1. orthorhombic TaNbAl (Imma): ML-r²SCAN unscreened Drude plasma frequency ħω_p 3.58 eV
2. rhombohedral Sc6WO12 (R-3): ML-r²SCAN hole DOS effective mass 6.7 m₀
3. tetragonal BaZrPd4Zn2 (P-4m2): ML-r²SCAN plasmonic figure of merit −ε′/ε″ at 633 nm 0.10
4. rhombohedral Y3Ag2Al7 (R-3m): ML-r²SCAN A^U 0.036
5. hexagonal Pt5Al (P-62m): ML-r²SCAN average interband ε₂ between 800 and 2500 nm 56.9
6. LaRhGa11 (C2/m): ML-r²SCAN R(450 nm) 71.1 %
7. tetragonal Ti2NbIr2 (P4/mbm): ML-r²SCAN ε2 at 0.5 eV excluding the intraband (Drude) term 65
8. monoclinic Lu13Gd3O24 (C2): ML-r2SCAN and HSE06 ionic contribution to the dielectric constant 9.1